Machine-learning estimates for possibly hypothetical materials.

At the ML-r2SCAN+rVV10 with HSE06 band edges level, the interface between Cd(0001) and baddeleyite-type HfO$_{2}$(001) shows an E$_{c}$ − E$_{F}$ at the interface of 1.3 eV.

At the ML-r2SCAN+rVV10 with HSE06 band edges level, the interface between Pd(001) and LaInO$_{3}$(100) shows an E$_{c}$ − E$_{F}$ at the interface of 2.0 eV.

At the ML-r2SCAN+rVV10 with HSE06 band edges level, the interface between Ag(111) and Ta$_{3}$N$_{5}$(011) shows an E$_{c}$ − E$_{F}$ at the interface of 0.0 eV.

At the ML-r2SCAN+rVV10 with HSE06 band edges level, the interface between V(110) and layered boron nitride-type BN(0001) shows an E$_{c}$ − E$_{F}$ at the interface of 2.7 eV.

At the ML-r2SCAN+rVV10 with HSE06 band edges level, In(101) on Pb-ended PbTiO3(100) (tetragonal perovskite structure) shows an E$_{c}$ − E$_{F}$ at the interface of 1.1 eV.

At the ML-r2SCAN+rVV10 with HSE06 band edges level, Cr(110) on CuAlO2(01−12) (delafossite structure) shows an E$_{c}$ − E$_{F}$ at the interface of 1.7 eV.

At the ML-r2SCAN+rVV10 with HSE06 band edges level, the interface between V(110) and Sn-terminated SrSnO$_{3}$(010) shows an E$_{c}$ − E$_{F}$ at the interface of 0.1 eV.

According to ML-r2SCAN+rVV10 with HSE06 band edges, the interface between Cr(110) and LiGaO$_{2}$(010) has an E$_{c}$ − E$_{F}$ at the interface of 1.0 eV.

At the ML-r2SCAN+rVV10 with HSE06 band edges level, the interface between V(110) and GaPO$_{4}$(01−12) shows an E$_{c}$ − E$_{F}$ at the interface of 2.3 eV.

According to ML-r2SCAN+rVV10 with HSE06 band edges, the interface between CuPd(110) and YAlO$_{3}$(010) has an E$_{c}$ − E$_{F}$ at the interface of 4.4 eV.

According to ML-r2SCAN+rVV10 with HSE06 band edges, the interface between TiN(001) and Pb-terminated PbTiO$_{3}$(100) has an E$_{c}$ − E$_{F}$ at the interface of 0.5 eV.

At the ML-r2SCAN+rVV10 with HSE06 band edges level, Ir(001) on ZrO2-ended BaZrO3(001) (cubic perovskite structure) shows an E$_{c}$ − E$_{F}$ at the interface of 2.2 eV.

According to ML-r2SCAN+rVV10 with HSE06 band edges, the interface between Pd(111) and Bi$_{2}$O$_{3}$(−101) has an E$_{c}$ − E$_{F}$ at the interface of 1.9 eV.

At the ML-r2SCAN+rVV10 with HSE06 band edges level, the interface between Fe(110) and YAlO$_{3}$(001) shows an E$_{c}$ − E$_{F}$ at the interface of 3.2 eV.

According to ML-r2SCAN+rVV10 with HSE06 band edges, the interface between Sb(0001) and Ca-terminated CaTiO$_{3}$(010) has an E$_{c}$ − E$_{F}$ at the interface of 2.4 eV.

According to ML-r2SCAN+rVV10 with HSE06 band edges, Rh(001) on PbWO4(001) (scheelite structure) has an E$_{c}$ − E$_{F}$ at the interface of 1.9 eV.